# Predictions of a model fitted to DFT for materials that may not exist (not simulated directly)

With ML-r2SCAN meta-GGA, we obtain for HfAuGa (space group P-6m2) an interband contribution to ε2 at 2 eV of 24.
With ML-r2SCAN meta-GGA, we obtain for Nb3Cd2N (space group P4_132) an elastic modulus (E) of 252 GPa.